Estimates, from a fitted model

For each compound: ML-estimated band gap [electron volts]; ML-estimated compression modulus [GPa]; ML-estimated highest optical phonon frequency [cm⁻¹]; ML-estimated thermal conductivity [W/(m K)]; ML-estimated Debye temperature θ_D [K]
Cs2SrV2ZnO8 | 3.49 46.7 930 1.3 290
DyAuO3 | 2.43 142 670 4.2 321
CsNb0.6Ta0.4WO6 | 3.43 81 1000 1.4 309
GdTmPtO5 | 2.36 167 700 2.5 352
Hf3Si5O16 | 7.35 141 1100 8 558
K2SnIn2Se6 | 2.01 17.5 260 0.75 158
Li0.9Tl0.1In2CuSe4 | 1.39 43.6 340 2.1 220
Se0.3Te0.7O2 | 3.57 46.9 820 1.5 237
CdGeP1.2As0.8 | 1.30 74 370 4.1 290
HoInO3 | 3.72 167 620 10 407
Y0.08La1.92AsZnO6 | 4.00 140 740 2.6 414
CuMo0.6S0.4O4 | 2.32 70 1200 2.3 371
Zn0.59Hg0.41Se | 0.98 58 230 1.1 200
NaBr0.94F0.06 | 6.96 21.5 160 2.0 225
CuInSe0.15S1.85 | 1.41 66 330 3.5 269
Ba4P2O | 1.21 42.3 340 0.8 206
NiGe3P3 | 0.74 93 390 4.9 427
Ba2As2Se4.95S0.05 | 1.47 28.4 290 0.60 188
NbTaS5 | 0.86 35.9 490 2.4 252
K0.97Ag0.03GdTe2 | 2.19 28.3 150 1.3 176
Pr2CaO4 | 4.72 112 570 2.1 398
KNb4AuBr12 | 0.87 22.7 330 0.8 153
ZnTlSe3 | 1.36 31.9 240 0.75 174
ErV2InO8 | 3.19 129 920 4.7 405
LiNb0.75Ru2.25Bi4O12 | 1.11 88 770 1.3 297
Ca3Sc2S7 | 2.31 64 390 2.1 362
VLa(SeO4)2 | 2.79 59 930 1.4 340
Cs0.8Rb0.2 [Im-3m] | 3.36 2.19 140 20 43.5
BaTi2N2O2 [R3c] | 2.09 119 840 2.9 391
Bi2Te0.6S2.4 | 0.41 38.8 240 0.8 187
Tl2In0.5Rh0.5GaSe4 | 1.32 30.6 280 0.37 159
Eu3In2P4Pb3S19 | 2.19 35.9 550 0.74 219